# A fitted model's guesses for materials that may not exist

Within an ML model of a learned potential, a-SiLaSrOxNy (Si:La:Sr = 46:27:27, O:N = 73:27) is found to have a mass density of 4.37 g/cm^3.